Q: What does ML-r2SCAN give for a neutral Mn vacancy in YMn3B2 [P6422] (Mn-rich)?
A: The defect formation energy is 2.19 eV.

Task: estimate the ML-r²SCAN+U+rVV10 result for tetragonal Cl9 Mn4 Rb1 [I4$_1$/a] (remark: without LO-TO splitting).
Answer: highest-frequency Γ mode without LO–TO splitting 280 cm⁻¹

Q: What does ML-DD-RSH-CAM give for antimony incorporated on the selenium sublattice in cubic Ca1 Se1 [Fm-3m] (remark: further charges may be stable)?
A: The (0/1+) defect level above the top of the valence band is 0.77 eV.

Q: What does an ML model of the study of adsorption in HSE06 (starting from r²SCAN's structures) give for a (010)-oriented surface of orthorhombic Al2 Rh4 Si6 Y1 Zr4 [Cmcm]?
A: The HSE06 adsorption energy of H is -0.45 eV.

Q: What does ML-HSE06 give for a (010)-oriented surface of monoclinic P4 Ru1 [C2/c] (from the bulk band edges)?
A: The IP is 5.62 eV.

Task: estimate the ML-r2SCAN result for AlTa on top of a-Al$_2$O$_3$, with 2 interfacial O atoms per nm² (remark: a learned potential made the glass).
Answer: rigid work of separation 2.16 J/m²

Task: estimate the ML-r²SCAN with HSE06 band edges result for YPt2 on AlGaN2(000-1) (remark: this method failed a lab check).
Answer: Schottky barrier height for electrons 1.37 eV

Task: estimate the ML-r²SCAN+rVV10 result for amorphous La76Ni24 oxide (remark: a learned potential made the glass).
Answer: modulus of elasticity in tension 78 GPa

Task: estimate the ML-r²SCAN+rVV10 on a learned potential's paths result for Nd migration by the interstitial mechanism in CsNdTe2 [Fd-3m] (charge: 2, path: the easiest).
Answer: diffusion barrier 1.15 eV

Task: estimate the ML-r2SCAN result for orthorhombic Al4 Co2 Cu1 Mg1 [Cmmm].
Answer: shear modulus G 78 GPa

Task: estimate the ML-r²SCAN+rVV10 result for rhombohedral Ge1 Ru2 Te4 [R-3m].
Answer: plasma energy ħω_p 2.80 eV

Q: What does ML-r²SCAN+rVV10 with HSE06 band edges give for RuAl(110) in contact with SrMoO$_4$(112) (scheelite type)?
A: The Schottky barrier height for electrons is 0.99 eV.